# Surrogate-model predictions for known or invented materials

[ML-r2SCAN+U] triclinic FeMnO5Sn [P-1]: magnetisation = 0.004 T
[ML-HSE06] rhombohedral AlBi3Mn7O24Sr4 [R3]: magnetisation = 0.073 T